ML estimates for materials that may not exist:

Within ML-r2SCAN+rVV10, Rh (001) in contact with PtSi (011) (remark: this method failed a lab check) is found to have a work of interfacial separation per unit area of 4.19 J m⁻². Cd (0001) in contact with Sn-terminated Zr2SnC (0001) was studied in ML-r2SCAN+rVV10 (remark: this method failed a lab check), where its work of interfacial separation per unit area equals 1.36 J m⁻². Within ML-r2SCAN+rVV10, AgMg(110) on Y2SiO5(−111) (X2 oxyorthosilicate structure) (remark: this method failed a lab check) is found to have a work of interfacial separation per unit area of 1.09 J m⁻². Within ML-r2SCAN+rVV10, TiN (001) in contact with TiC (001) (remark: this method failed a lab check) is found to have a work of interfacial separation per unit area of 1.51 J m⁻². Ni (111) in contact with MoB (112) was studied in ML-r2SCAN+rVV10 (remark: this method failed a lab check), where its work of interfacial separation per unit area equals 4.51 J m⁻². Within ML-r2SCAN+rVV10, Cr(110) on Li2O(111) (antifluorite structure) (remark: this method failed a lab check) is found to have a work of interfacial separation per unit area of 0.58 J m⁻². Within ML-r2SCAN+rVV10, NiAl(110) on Ta-ended TaN(10−12) (tungsten carbide structure) (remark: this method failed a lab check) is found to have a work of interfacial separation per unit area of 3.49 J m⁻². Os (0001) in contact with VB (101) was studied in ML-r2SCAN+rVV10 (remark: this method failed a lab check), where its work of interfacial separation per unit area equals 5.16 J m⁻².